ML-HSE06 + SOC gives Al0.5Ga0.5N/Mg0.25Cd0.0625Zn0.6875O on GaN(10−10) (remark: this method failed a lab check) a valence band offset (Al$_{0.5}$Ga$_{0.5}$N relative to Mg$_{0.25}$Cd$_{0.0625}$Zn$_{0.6875}$O) of -0.1 eV. ML-r²SCAN+rVV10 gives trigonal RbPt$_{2}$IrSe$_{6}$ [No. 162] an effective mass of electrons of 0.7 mₑ. ML-DFT (PBEsol) gives orthorhombic Nb$_{36}$NiSi$_{23}$ [No. 25] a formation energy per atom of -0.7 eV per atom. ML-DFT (r2SCAN) gives cubic YCu$_{6}$O$_{8}$Cl [No. 225] a K$_{0}$ of 159 GPa.